| compound | space group | functional | electronic contribution to the dielectric constant |
|---|---|---|---|
| orthorhombic CrMoO6 | Amm2, no. 38 | ML-DFT-r2SCAN | 4.85 |
| monoclinic Be4MnO5 | P21, no. 4 | ML-DFT-HSE06 | 3.18 |